# Values estimated by a neural network for materials that may not exist (not first-principles results)

ML-G0W0 with spin-orbit coupling gives Al3Ge4K3O16Si in P-42m, #111 a predicted VBM–CBM gap of 7.4 eV.